Estimates, from a fitted model

ML-estimated elastic modulus E [GPa]:
Al20Pd2Sm: 120
Rb3Eu2H3O5: 43
Te6V7: 90
AlP3: 120
Ti0.38Pt0.5194Pd0.0106V0.09C: 220
Yb0.6Ce0.4Co2Si2: 210
Ir0.21Pt0.79: 220
Mn0.1SbSn0.9: 64
Zn3Pb2O5: 80
HfBe12: 310
CuCoSn: 150
Cu2ZnB2: 190
Ti0.98In0.02: 120
cubic Ti0.86Hf0.14N (space group Fm-3m): 450
Ti0.83V0.17C: 470
HO2P: 23
GdIn2Au: 90
WCa4Cu2N4: 130
NaGa3H18N5: 21
Fe2.7Co0.3AgN0.88: 170
PdGa2: 74
Ta0.06V0.94C: 460
Zr1.61Ti0.39O4: 230
Hf1.46Ti0.54Se4: 56
Yb3Sc1.1Si0.27C1.53: 78
ScAlSi3O9: 200
SrZr4Cu3O12: 230
TiZnSb2Pd2: 100
cubic CrIrOs (space group Fm-3m): 490
Hf3Ni: 120
Re0.3Co0.7: 340
As7Er2Rh12: 170